Estimates, from a fitted model

# ML-estimated highest optical phonon frequency [cm-1]; ML-estimated average volume per atom [Å³]; ML-estimated Hill shear modulus [GPa]; ML-estimated thermal conductivity [W/(cm K)]
LaAl4Fe3SiO14 is 949 10.48 82 0.0454
Cl2Ge3O is 650 23.7 11.3 0.0160
LiK2H10IO10 is 2842 10.52 12.4 0.0084
Cr(HO)2 is 3275 8.23 39.0 0.0405